Calculated results with some random noise added

Crystal, Space group, System, Theory, Remark, Result
β-Ga2O3, -, zinc atom occupying a gallium site next to a lithium interstitial, approximate HSE06, -, binding energy at E_F = mid-gap 0.82 eV
4H-SiC, -, substitutional B on the Si site as a nearest neighbour of B substituting for C, approximate HSE06, -, binding energy (positive if they attract) (B_C(-1) + B_Si(-1) → B_C–B_Si(-2)) -0.77 eV
α-quartz SiO2, P3221, C_O-Zr_Si complex, approximate HSE06, C_O–Zr_Si(-2) has rearranged away from the named sites, association energy for C_O(-2) + Zr_Si(0) → C_O–Zr_Si(-2) 1.5 eV
monoclinic ZrO2, P21/c, C on O's site next to Sr on Zr's site, approximate HSE06, C_O–Sr_Zr(+4) is lower with its parts further apart; the host may rearrange around C_O–Sr_Zr(+4); C_O–Sr_Zr(+4) may not be converged, binding energy evaluated at mid-gap 2.35 eV
sapphire (Al2O3), -, substitutional N on the O site in the first coordination shell of the V_Al defect, approximate HSE06, N_O–v_Al can rearrange into a lower defect; v_Al can rearrange into a lower defect, binding energy (positive if they attract) (N_O(0) + v_Al(-1) → N_O–v_Al(-1)) 2.99 eV
monoclinic HfO2, -, La on Hf's site next to interstitial F, approximate HSE06, the host may rearrange around La_Hf–F_i(+1); a lower state of La_Hf–F_i(+1) may be missing; F_i(+1) can rearrange into a lower defect; F_i can rearrange into a lower defect, energy released by the reaction La_Hf(0) + F_i(+1) → La_Hf–F_i(+1) 1.81 eV
silicon, -, P at a Si site paired with S on the Si site, approximate HSE06, -, binding energy for all-neutral constituents 1.39 eV
wurtzite GaN, -, first-neighbour pair formed by B occupying one Ga site and one Mn atom in place of a host Ga atom, approximate HSE06, -, energy of the 0/-1 transition below the conduction band bottom 1.14 eV